Estimates from a network trained on simulations (not first-principles results):

According to ML-HSE06, Ca3La2Mn5Cr5O20 (space group C2/m) has an estimated band-gap energy of 0.8 eV.